Values estimated by a neural network for materials that may not exist (not calculations)

- Ag2SnGeTe4 (Fmm2), at 300 K: ML-r2SCAN+rVV10 four-phonon scattering as a percentage of all scattering of heat-carrying phonons 26.4